Approximate values from a learned model for known or invented materials (not first-principles results).

Calculations on the Al₀.₃₁₂₅In₀.₆₈₇₅As–In₀.₃₁₂₅Al₀.₁₂₅Ga₀.₅₆₂₅As₀.₆₂₅P₀.₃₇₅ heterointerface on a (001) GaAs substrate with ML-HSE06 with spin–orbit coupling (remark: this method failed a lab check) yield a valence band offset (In₀.₆₈₇₅Al₀.₃₁₂₅As relative to In₀.₃₁₂₅Al₀.₁₂₅Ga₀.₅₆₂₅As₀.₆₂₅P₀.₃₇₅) of 0.25 eV.